Predictions of a model fitted to DFT for possibly hypothetical materials

Interstitial fluorine in SnBaF6 [R-3m, #166] was studied in ML-hybrid DFT (HSE06) (remark: further charges may be stable), where its (0/+) defect level above the top of the valence band equals 1.17 eV.
Within ML-hybrid DFT (HSE06), interstitial nitrogen in C10H12N4O5S [P1, #1] (remark: further charges may be stable) is found to have a (0/+) defect level above the top of the valence band of 1.02 eV.
Within ML-DD-RSH-CAM, hydrogen at an interstitial site in ordered In1.5Ga0.5O3 [Ia-3, #206] (remark: further charges may be stable) is found to have a (0/+) defect level above the top of the valence band of 3.81 eV.
Within ML-r2SCAN with HSE06 band edges, a fluorine dopant on a selenium site in PdNa2Se2 [Cmc21, #36] (remark: further charges may be stable) is found to have a (0/+) defect level above the top of the valence band of 0.72 eV.